Machine-learning estimates, not calculations

With ML-predicted HSE06, we obtain for the (As<sub>C</sub>–Ni<sub>i</sub>) defect complex in diamond (carbon) a binding energy E<sub>b</sub> for Fermi level in the middle of the gap (> 0 is attractive) of 0.2 eV.
With ML-HSE06, we obtain for the (Al<sub>Zn</sub>–Nb<sub>Zn</sub>) defect complex in zinc oxide a binding energy E<sub>b</sub> for Fermi level at the conduction band minimum (> 0 is attractive) of -0.5 eV.
Calculations on the (C<sub>O</sub>–Na<sub>i</sub>) defect complex in alpha-alumina with ML-estimated HSE06 yield a binding energy E<sub>b</sub> for Fermi level at the conduction band minimum (> 0 is attractive) of 0.89 eV.
With surrogate HSE06, we obtain for Al on In's site next to C on P's site in zinc-blende InP (F-43m) a binding energy E<sub>b</sub> for Al<sub>In</sub><sup>0</sup> + C<sub>P</sub><sup>-</sup> → (Al<sub>In</sub>–C<sub>P</sub>)<sup>-</sup> (> 0 is attractive) of -0.08 eV.
Calculations on Sn on B's site next to interstitial Li in cubic BAs (F-43m) with ML-predicted HSE06 yield a binding energy E<sub>b</sub> for Sn<sub>B</sub><sup>+</sup> + Li<sub>i</sub><sup>+</sup> + 2 e⁻ → (Sn<sub>B</sub>–Li<sub>i</sub>)<sup>0</sup> (> 0 is attractive) of 0.16 eV.
Calculations on the (W<sub>Ga</sub>–N<sub>i</sub>) defect complex in gallium nitride with surrogate HSE06 yield a binding energy E<sub>b</sub> for Fermi level at the conduction band minimum (> 0 is attractive) of 1.87 eV.
With ML-estimated HSE06, we obtain for Si on Zr's site next to interstitial C in monoclinic ZrO2 (P21/c) a binding energy E<sub>b</sub> for Si<sub>Zr</sub><sup>0</sup> + C<sub>i</sub><sup>2-</sup> → (Si<sub>Zr</sub>–C<sub>i</sub>)<sup>2-</sup> (> 0 is attractive) of 1.63 eV.
Calculations on migration of the manganese interstitial in β-gallium oxide (C2/m) (charge state +1) with ML-estimated HSE06 yield a migration barrier of 0.31 eV.